Rough figures, taken from calculations and perturbed at random

When a nearest-neighbor Si(Hf)–Cu(i) pair in baddeleyite-type hafnium oxide is calculated with approximate HSE, the complex binding energy for (Si(Hf)–Cu(i))[0] formed from Si(Hf)[−] + Cu(i)[+] (positive if bound) is 1.76 eV.

We ran approximate HSE on a nearest-neighbor C(O)–W(In) pair in c-indium oxide (remark: C_O–W_In(+5) has rearranged away from the named sites; the host may rearrange around C_O–W_In(+5); C_O–W_In(+5) may not be converged; a level of C_O–W_In may be missing) and found that its complex binding energy for (C(O)–W(In))[5+] formed from C(O)[2+] + W(In)[3+] (positive if bound) is -1.85 eV.

When a nearest-neighbor F(O)–H(i) pair in monoclinic zirconia (P21/c, no. 14) is calculated with approximate HSE, the complex binding energy for Fermi level at the host's own trapped hole's level (positive if bound) is -0.39 eV.

When a nearest-neighbor S(N)–F(i) pair in gallium nitride is calculated with approximate HSE (remark: the host may rearrange around S_N–F_i(+2); F_i can rearrange into a lower defect), the complex binding energy for (S(N)–F(i))[2+] formed from S(N)[+] + F(i)[+] (positive if bound) is 0.18 eV.

We ran approximate HSE on a nearest-neighbor C(Al)–Ti(Al) pair in α-alumina (R-3c, no. 167) (remark: C_Al–Ti_Al(-1) has rearranged away from the named sites) and found that its complex binding energy for (C(Al)–Ti(Al))[−] formed from C(Al)[−] + Ti(Al)[0] (positive if bound) is 1.15 eV.

We ran approximate HSE on a nearest-neighbor Vac(Si)–Li(i) pair in alpha-quartz silica (remark: the host may rearrange around v_Si–Li_i(+1)) and found that its complex binding energy for (Vac(Si)–Li(i))[+] formed from Vac(Si)[0] + Li(i)[+] (positive if bound) is 0.31 eV.

We ran approximate HSE on a nearest-neighbor C(P)–Cd(In) pair in indium phosphide (remark: C_P–Cd_In(+2) can rearrange into a lower defect; the host may rearrange around C_P–Cd_In(+2); C_P–Cd_In can rearrange into a lower defect) and found that its complex binding energy for (C(P)–Cd(In))[2+] formed from C(P)[−] + Cd(In)[−] + 4 h⁺ (positive if bound) is 0.86 eV.

We ran approximate HSE on a nearest-neighbor Y(Hf)–Y(Hf) pair in HZO (Pc, no. 7) (an ordered alloy) and found that its complex binding energy for (Y(Hf)–Y(Hf))[0] formed from Y(Hf)[0] + Y(Hf)[0] (positive if bound) is 0.66 eV.

When a nearest-neighbor Al(Y)–Ca(Y) pair in cubic yttrium oxide (Ia-3, no. 206) is calculated with approximate HSE, the complex binding energy for neutral defects (positive if bound) is 0.62 eV.

When a nearest-neighbor C(B)–O(N) pair in h-boron nitride (P63/mmc, no. 194) is calculated with approximate HSE, the complex binding energy for (C(B)–O(N))[−] formed from C(B)[−] + O(N)[0] (positive if bound) is 1.61 eV.

When a nearest-neighbor Bi(Si)–N(i) pair in silicon is calculated with approximate HSE, the complex binding energy for Fermi energy at mid-gap (positive if bound) is 0.63 eV.